ordered Ba0.75Ca0.25SnGe (space group P6_3mc, no. 186) / ML-DFT (r2SCAN) / imaginary part of the dielectric constant due to interband transitions at 1.25 eV 14.2
ordered ZrGe0.5Si0.5 (space group P2_1/m, no. 11) / ML-DFT (r2SCAN) / imaginary part of the dielectric constant due to interband transitions at 1.25 eV 29.8
Th4Rh7Pd6 (space group Im-3m, no. 229) / ML-DFT (r2SCAN) / imaginary part of the dielectric constant due to interband transitions at 1.25 eV 25.2
La3MgSc4Pt24 (space group P1) / ML-DFT (r2SCAN) / imaginary part of the dielectric constant due to interband transitions at 1.25 eV 28.3
V3B2P (space group P6_3/mmc, no. 194) / ML-DFT (r2SCAN) / imaginary part of the dielectric constant due to interband transitions at 1.25 eV 32.8
La2Pt4BaSi3 (space group P-4m2) / ML-DFT (r2SCAN) / imaginary part of the dielectric constant due to interband transitions at 1.25 eV 20.8
MgHf4La5 (space group P4/mmm, no. 123) / ML-DFT (r2SCAN) / imaginary part of the dielectric constant due to interband transitions at 1.25 eV 38.0
FeCo5AgS9 (space group F-43m, no. 216) / ML-DFT (r2SCAN) / imaginary part of the dielectric constant due to interband transitions at 1.25 eV 12.1
CaCu5 (space group P6/mmm, no. 191) / ML-DFT (r2SCAN) / imaginary part of the dielectric constant due to interband transitions at 1.25 eV 13.2
WV2Pt (space group I-4m2, no. 119) / ML-DFT (r2SCAN) / imaginary part of the dielectric constant due to interband transitions at 1.25 eV 45.8
Cs2Ba6TaSi10 (space group P-62m) / ML-DFT (r2SCAN) / imaginary part of the dielectric constant due to interband transitions at 1.25 eV 7.6
MgTa4Pt5 (space group P4/mmm, no. 123) / ML-DFT (r2SCAN) / imaginary part of the dielectric constant due to interband transitions at 1.25 eV 36.9
MnYS2 (space group P3m1) / ML-r2SCAN+rVV10 / imaginary part of the dielectric constant due to interband transitions at 1.25 eV 6.8
La2Pd2Rh (space group C2/c, no. 15) / ML-DFT (r2SCAN) / imaginary part of the dielectric constant due to interband transitions at 1.25 eV 25.1
SrCrMn2 (space group P4/mmm, no. 123) / ML-DFT (r2SCAN) / imaginary part of the dielectric constant due to interband transitions at 1.25 eV 17.5
YZrCu4 (space group F-43m, no. 216) / ML-DFT (r2SCAN) / imaginary part of the dielectric constant due to interband transitions at 1.25 eV 32.3
TiPd5Au4 (space group Cmmm, no. 65) / ML-DFT (r2SCAN) / imaginary part of the dielectric constant due to interband transitions at 1.25 eV 44.2
ordered Zr0.875Ti0.125MnNi2N (space group Pmm2, no. 25) / ML-DFT (r2SCAN) / imaginary part of the dielectric constant due to interband transitions at 1.25 eV 25.8
SrCu5Ga7 (space group Imm2, no. 44) / ML-DFT (r2SCAN) / imaginary part of the dielectric constant due to interband transitions at 1.25 eV 47.1
PmNb7CuIr21Ru14 (space group P-3, no. 147) / ML-DFT (r2SCAN) / imaginary part of the dielectric constant due to interband transitions at 1.25 eV 48.1
Hf2Sc5Ni3Au2 (space group Pmma) / ML-DFT (r2SCAN) / imaginary part of the dielectric constant due to interband transitions at 1.25 eV 27.9
Ba2RhPd3Sb4 (space group P-4m2, no. 115) / ML-r2SCAN+rVV10 / imaginary part of the dielectric constant due to interband transitions at 1.25 eV 18.5
Au4CuAl (space group C2/c, no. 15) / ML-DFT (r2SCAN) / imaginary part of the dielectric constant due to interband transitions at 1.25 eV 25.4
Mn4Al5 (space group I4/mmm, no. 139) / ML-DFT (r2SCAN) / imaginary part of the dielectric constant due to interband transitions at 1.25 eV 32.3